Rb3K2PuTe6 in C2/m by ML-r2SCAN+rVV10 → hole mass 2.66 mₑ
amorphous Ni67Sr33 oxide by ML-r2SCAN+rVV10 (remark: a learned potential made the glass) → Young's modulus (Y) 67 GPa